Neither calculated nor measured, every value below is a machine-learned model's estimate of what the named method would find. Some random noise has been added.

The incremental interstitial binding energy obtained with ML-estimated HSE06 for one fluorine atom in an interstitial position attached to a dopant-vacancy complex of composition B3V in diamond cubic Si (Fd-3m) (remark: all defects neutral) is 3.3 eV.
The complex binding energy for neutral defects (positive means attraction) obtained with ML-estimated HSE06 for the indium-nickel pair (In_Ge–Ni_i) in zincblende SiGe (alloy with ordered site occupancy) is about 1.3 eV.
Method: ML-estimated r²SCAN; property: relaxed work of separation (impurity left on the energetically preferred surface); structure: the interface between Sr(111) and V2C(111) containing oxygen impurities at 1.2e15 cm⁻² (remark: not checked against measurements); value: 1.82 J m-2.
The ML-estimated r²SCAN value of the minimum segregation energy (interface minus semiconductor interior, at the most favourable site) for an extra boron atom between lattice sites at the Ru (hcp)/Si(111) interface (remark: an idealized interface) is about -2.79 eV.
Entry for S on O's site next to interstitial Pt in alpha-quartz GeO2 (P3121): ML-estimated HSE06 binding energy (positive if they attract) (between neutral defects) = 0.3 eV.
This section concerns the Ga_Si substitutional defect at the junction of ScNi2Ga (relaxed from COD 1523490) and Si(111) (remark: an idealized interface), whose segregation energy (best interface site versus semiconductor bulk, negative values favour pile-up) in ML-estimated r²SCAN is -0.96 eV.
The binding energy of the complex for neutral pair from neutral constituents (energy released on pairing) that ML-estimated HSE06 assigns to Bi on Ge's site next to interstitial S in zinc-blende SiGe (F-43m, an ordered alloy) is 1.0 eV.
Evaluating the association energy (neutral pair from neutral constituents, energy released on pairing) for Na on Si's site next to interstitial H in zinc-blende SiGe (F-43m, an ordered alloy) with ML-estimated HSE06 gives about 2.22 eV.
This section concerns one aluminum atom in place of a host Si atom at the interface of Si(001) with an overlayer of Hf2Ni (relaxed from COD 1524523) (remark: an idealized interface), whose bulk-to-interface segregation energy in ML-estimated r²SCAN is about -1.79 eV.
Note that the ML-estimated r²SCAN segregation energy (negative when the best interface site is more stable than a site inside the semiconductor) for Re (hcp) on Si(001) with manganese at an interstitial site at the interface (remark: an idealized interface) is about -3.10 eV.
Within the ML-estimated r²SCAN approximation, the dopant segregation energy for the Cr_i defect at the junction of K (bcc) and Si(001) (remark: an idealized interface) takes the value -0.9 eV.
ML-estimated r²SCAN | a film of Pd(111) on PtCoO2(11-20) with an amount of carbon equivalent to 0.39 ML at the interface (remark: not checked against measurements) | relaxed separation work (lower of the values for leaving the impurity on the film or on the substrate) | about 1.8 J m-2
The best-site segregation energy that ML-estimated r²SCAN assigns to Ti on Si(001) with tungsten at an interstitial site at the interface (remark: an idealized interface) is about -3.45 eV.
